Estimates, from a fitted model

Columns: ML-estimated fundamental band gap [electronvolts]; ML-estimated total thermal conductivity [W/(m K)]; ML-estimated formation energy [eV/atom]
GaRbSiO₄ = 6.28, 2.58, -2.7
RuSi0.01Ge0.99 = 0.13, 5.8, -0.36
Er₀.₉₂Pr₀.₀₈Cl₃ = 6.20, 1.18, -2.6
Cu₂GeSe₁.₇S₁.₃ (#44) = 1.19, 1.54, -0.33
K₀.₈₅Rb₀.₁₅P₄Ag₁₁O₁₆ = 2.69, 0.96, -1.4
Tb2Mn3Cu9N6.3As0.7 = 0.96, 1.85, -0.40
Zn₀.₉Ca₀.₁F₂ = 7.91, 3.02, -2.8
Cr4CdP4S (R3m) = 0.62, 4.67, -0.49